Machine-learned estimates follow: all values approximate what the named method would give, and none is a calculation or measurement. Some random noise has been added.

Question: For CuAu(101) deposited over B impurities at 1.3e15 cm⁻² on Ta2Si(112) (remark: this method has passed no lab check, and failed one on pairs that react), what is the relaxed adhesion energy (work per area to split the interface, minimized over which surface keeps the impurity) in ML-estimated r2SCAN+rVV10? Answer: about 2.4 J/m².
ML-estimated r²SCAN | Sn(100) on HfSi(210) with a sheet density of 6.6e14 Mn atoms per cm² between them (remark: not checked against measurements) | work of adhesion (energy per area to part the interface into relaxed surfaces, leaving the impurity where the energy is lower) | 2.1 J/m²
When the Ir(111)/ZnGa2O4(001) boundary decorated with a sheet density of 2.9e14 S atoms per cm² (remark: not checked against measurements) is treated with ML-estimated r²SCAN, the work of separation after relaxation is 0.14 J/m².
Modelling Ir(111) in contact with MgWO4(010) across an interface containing 1.2e15 atoms/cm² of O (remark: this method failed a lab check: a work of adhesion's change between two substrates) with ML-estimated r2SCAN+rVV10, one finds that the relaxed film-substrate work of separation is about 0.5 J/m².
The relaxed interfacial work of separation that ML-estimated r2SCAN+rVV10 assigns to Si-terminated CoSi(111) covered first with a sheet density of 7.5e14 H atoms per cm² and then with Na(110) (remark: this method has passed no lab check, and failed one on pairs that react) is about 1.29 J/m².
At the ML-estimated r²SCAN level, the work of separation (relaxed separated slabs minus the joined interface, per unit area, with the impurity on its preferred side) for the In(101)-on-MgB2(10-11) interface carrying N at 8.9 atoms per nm² (remark: not checked against measurements) is 0.1 J/m².
Within the ML-estimated r²SCAN approximation, the relaxed work of separation for the Cu(111)-on-RuO2(110) interface carrying O impurities at 1.3e15 cm⁻² (remark: not checked against measurements) takes the value 1.8 J/m².
For the Cu(001)/TaB(111) stack with C at an areal density of 12.3 nm^-2 between the layers (remark: this method has passed no lab check, and failed one on pairs that react), we find the ML-estimated r2SCAN+rVV10 relaxed work of separation (cost per unit area of detaching the film, with the impurity on the more favourable face) to be 2.1 J/m².
System: Co-terminated CoSi(111) covered first with B at a coverage of 0.93 ML and then with W(110) (remark: not checked against measurements); functional: ML-estimated r²SCAN; work of separation after relaxation: about 3.10 J/m².
Here the interfacial work of separation (both surfaces relaxed, impurity retained by the one that binds it more strongly) for Ni(111) bonded to polar orthorhombic hafnia-type ZrO2(100) with C at a dose of 6.5e14 cm^-2 in between (remark: not checked against measurements) is given by ML-estimated r²SCAN as 1.2 J/m².
The short answer is that the ML-estimated r2SCAN+rVV10 work of separation (relaxed separated slabs minus the joined interface, per unit area, with the impurity on its preferred side) for Au(001) on IrSi(011) with 0.29 ML of C trapped beneath the film (remark: this method has passed no lab check, and failed one on pairs that react) is 2.2 J/m².
Here the interfacial work of separation (both surfaces relaxed, impurity retained by the one that binds it more strongly) for CuAu(101)/4H-type SiC(10-10) with 1.4e15 Mn atoms per square centimetre between film and substrate (remark: this method failed its lab check) is given by ML-estimated r2SCAN+rVV10 as about 3.19 J/m².
Q: What is the ML-estimated r2SCAN+rVV10 film-substrate work of separation (including relaxation, with the impurity remaining on the surface where it is more stable) for Pt(111) on Li2SiO3(100) with S at an areal density of 10.1 nm^-2 trapped beneath the film (remark: this method failed a lab check: a work of adhesion's change between two substrates)? A: about 0.4 J/m².
As for CuZn(110)/Ni2B(101) with Zr at a coverage of 1/4 ML between film and substrate (remark: not checked against measurements), the impurity-modified work of separation with ML-estimated r²SCAN comes out at about 2.48 J/m².
Within the ML-estimated r²SCAN approximation, the impurity-modified work of separation for NiAl(110) on VB(101) with 1.5 atoms/nm² of B trapped beneath the film (remark: not checked against measurements) takes the value 3.35 J/m².
The ML-estimated r²SCAN result for the interfacial work of separation of Ag(001) on Ti-terminated Ti2SC(0001) with a sheet density of 1.1e15 N atoms per cm² where the two meet (remark: not checked against measurements) is 1.08 J/m².
Density functional theory with ML-estimated r²SCAN puts the relaxed work of adhesion for TaSi2(11-21) covered first with C at 10.4 atoms per nm² and then with In(101) (remark: not checked against measurements) at 0.9 J/m².
